Calculated results with some random noise added

[approximate HSE06] 3C-SiC in F-43m, V_C-V_C pair: pair binding energy (v_C(+1) + v_C(+1) → v_C–v_C(+2)) = 1.06 eV
[approximate HSE06] m-HfO2, nearest-neighbor pair of a missing oxygen atom and an yttrium atom occupying a hafnium site (remark: the host may rearrange around Y_Hf(+1)): complex binding energy with E_F at the host's own trapped hole's level = -0.09 eV